# Values estimated by a neural network for materials that may not exist (not simulated directly)

Calculations on melt-quenched amorphous (ZnO)$_{0.758}$(In$_{2}$O$_{3}$)$_{0.099}$(WO$_{3}$)$_{0.143}$ with ML-r²SCAN+rVV10 (remark: a learned potential made the glass) yield an E of 87 GPa.

With ML-r²SCAN+rVV10, we obtain for melt-quenched amorphous Zr$_{0.87}$Al$_{0.13}$O$_{0.6}$N$_{0.89}$ (remark: a learned potential made the glass) an E of 153 GPa.

With ML-r²SCAN, we obtain for a-W$_{87}$Si$_{13}$ (at.%) (remark: a learned potential made the glass; the modulus is about 15% above a fully relaxed glass's) an E of 232 GPa.

Calculations on Ta₀.₅₂Al₀.₄₈O₀.₉₈₉N₀.₆₈₇ glass with ML-r²SCAN+rVV10 (remark: a learned potential made the glass) yield an E of 153 GPa.

With ML-r²SCAN, we obtain for a-Ta$_{82}$W$_{15}$Ni$_{3}$ (at.%) (remark: a learned potential made the glass; the modulus is about 15% above a fully relaxed glass's) an E of 149 GPa.

Calculations on melt-quenched amorphous Y$_{0.84}$Sc$_{0.16}$O$_{0.4}$N$_{0.74}$ with ML-r²SCAN+rVV10 (remark: a learned potential made the glass) yield an E of 105 GPa.

With ML-r²SCAN+rVV10, we obtain for 84.4TeO₂–8.1Nb₂O₅–7.5Bi₂O₃ glass (mol%) (remark: a learned potential made the glass) an E of 48.0 GPa.

Calculations on amorphous Al76B15Si9 oxynitride with 30% N with ML-r²SCAN+rVV10 (remark: a learned potential made the glass) yield an E of 165 GPa.

With ML-r²SCAN+rVV10, we obtain for amorphous Ta65Ti35 oxide (remark: a learned potential made the glass) an E of 98 GPa.

Calculations on melt-quenched amorphous In$_{3}$Se$_{97}$ (at.%) with ML-r²SCAN+rVV10 (remark: a learned potential made the glass) yield an E of 12.3 GPa.

With ML-r²SCAN+rVV10, we obtain for melt-quenched amorphous (Al$_{2}$O$_{3}$)$_{0.379}$(ZrO$_{2}$)$_{0.221}$(SrO)$_{0.207}$(WO$_{3}$)$_{0.193}$ (remark: a learned potential made the glass) an E of 95 GPa.

Calculations on melt-quenched amorphous Ge$_{7}$Si$_{20}$Te$_{23}$Se$_{50}$ (at.%) with ML-r²SCAN+rVV10 (remark: a learned potential made the glass) yield an E of 13.6 GPa.

With ML-r²SCAN+rVV10, we obtain for amorphous Hf75Ge25 oxide (remark: a learned potential made the glass) an E of 127 GPa.

With ML-r²SCAN, we obtain for a-Ti$_{54}$Hf$_{32}$B$_{14}$ (at.%) (remark: a learned potential made the glass; the modulus is about 15% above a fully relaxed glass's) an E of 101 GPa.

With ML-r²SCAN+rVV10, we obtain for melt-quenched amorphous (HfO$_{2}$)$_{0.592}$(ZrO$_{2}$)$_{0.388}$(Al$_{2}$O$_{3}$)$_{0.02}$ (remark: a learned potential made the glass) an E of 146 GPa.

Calculations on melt-quenched amorphous Ga$_{31}$As$_{20}$Se$_{49}$ (at.%) with ML-r²SCAN+rVV10 (remark: a learned potential made the glass) yield an E of 33.9 GPa.

Calculations on amorphous B31Si26Ti22Al21 oxide with ML-r²SCAN+rVV10 (remark: a learned potential made the glass) yield an E of 65 GPa.

With ML-r²SCAN+rVV10, we obtain for melt-quenched amorphous Nb$_{54}$Ge$_{11}$As$_{35}$ (at.%) (remark: a learned potential made the glass) an E of 122 GPa.

With ML-r²SCAN+rVV10, we obtain for melt-quenched amorphous (Al$_{2}$O$_{3}$)$_{0.46}$(BaO)$_{0.467}$(WO$_{3}$)$_{0.073}$ (remark: a learned potential made the glass) an E of 70 GPa.

Calculations on melt-quenched amorphous (SiO$_{2}$)$_{0.838}$(P$_{2}$O$_{5}$)$_{0.117}$(TiO$_{2}$)$_{0.045}$ with ML-r²SCAN+rVV10 (remark: a learned potential made the glass) yield an E of 61 GPa.

Calculations on amorphous Si89La11 oxynitride with 36% N with ML-r²SCAN+rVV10 (remark: a learned potential made the glass) yield an E of 119 GPa.

With ML-r²SCAN+rVV10, we obtain for amorphous Ag41Se30Te29 (remark: a learned potential made the glass) an E of 32.8 GPa.

With ML-r²SCAN+rVV10, we obtain for melt-quenched amorphous Si$_{0.69}$Y$_{0.27}$B$_{0.04}$O$_{0.87}$N$_{0.65}$ (remark: a learned potential made the glass) an E of 126 GPa.

With ML-r²SCAN+rVV10, we obtain for melt-quenched amorphous Ag$_{35}$As$_{20}$S$_{45}$ (at.%) (remark: a learned potential made the glass) an E of 34.0 GPa.